Machine-learning estimates (not first-principles results).

amorphous SiO2/HfO2 with an oxide layer of 50% Ba and 50% Nd was studied in ML-r2SCAN meta-GGA (remark: a learned potential made the glass; this method failed a lab check; the HfO2 is largely crystalline), where its gate threshold voltage shift equals -1.039 V.
1L-BiOI supported on PtTe was studied in ML-r²SCAN+rVV10 with HSE06 band edges (remark: this method failed a lab check), where its barrier height ΦBn equals -0.03 eV.
Within ML-r²SCAN+rVV10, BeP2Se3S3 in R3 (for T = 300 K) is found to have a κ_lat without phonon-isotope scattering of 3.02 W/(m K).
A neutral Ge vacancy in ScMg2Ge in Fm-3m (Ge-rich) was studied in ML-r2SCAN meta-GGA, where its energy of formation equals 1.60 eV.
non-crystalline Te-Ge-Zn (25 at.% Ge and 11 at.% Zn, balance Te) was studied in ML-r²SCAN+rVV10 (remark: a learned potential made the glass), where its formation energy E_f equals -0.02 eV per atom.
Within ML-r²SCAN with HSE06 band edges, Cu on Pr's site in Pr3Cu3Sb4 in I-43d (remark: further charges may be stable; 4f levels left out) is found to have a donor level (+/0) above Ev of 0.01 eV.
Within ML-r2SCAN meta-GGA, (La,Nb)Ox-inserted amorphous SiO2/HfO2 at a cation dose of 10.9×10¹⁴ cm⁻² (50% La, 50% Nb) (remark: a learned potential made the glass; this method failed a lab check; the HfO2 is largely crystalline) is found to have a gate threshold voltage shift of -0.374 V.
LaH2 (110) on top of CuGaSe2 (110) was studied in ML-r²SCAN+rVV10 (remark: this method failed a lab check), where its ideal work of separation equals 1.66 J m⁻².
Within ML-r2SCAN meta-GGA, a neutral O monovacancy in Ba2LaSbO6 in C2/m (under oxygen-rich conditions) is found to have an energy of formation of 4.69 eV.
Al (001) on an orthorhombic perovskite-type CaTiO3 (001) substrate was studied in ML-r²SCAN+rVV10 with HSE06 band edges, where its barrier height ΦBn equals 0.00 eV.
ScAl3Zn3Te9 in P1 was studied in ML-r2SCAN meta-GGA, where its K0 equals 32.3 GPa.
non-crystalline Se-Te-Ge-Ga (32 at.% Te, 21 at.% Ge and 12 at.% Ga, balance Se) was studied in ML-r²SCAN+D3 (remark: a learned potential made the glass), where its estimated E_gap (excl. tail states) equals 1.22 eV.
non-crystalline Ga-Si-As-Sb (25 at.% Si, 24 at.% As and 24 at.% Sb, balance Ga) was studied in ML-r²SCAN+D3 (remark: a learned potential made the glass), where its estimated E_gap (excl. tail states) equals 1.43 eV.
Within ML-HSE06 hybrid DFT, Be on the Ge site in Ag2BeGeS4 in I-4 (remark: further charges may be stable) is found to have an acceptor level (0/−) above Ev of 0.55 eV.
Within ML-r²SCAN with HSE06 band edges, a Sb-for-Sn substitution in chalcopyrite BeSnP2 (remark: further charges may be stable) is found to have an acceptor level (0/−) above Ev of 1.60 eV.
CuCrO2 (1-102) on top of SnO2 (110) was studied in ML-r²SCAN+rVV10 (remark: this method failed a lab check), where its ideal work of separation equals 1.45 J m⁻².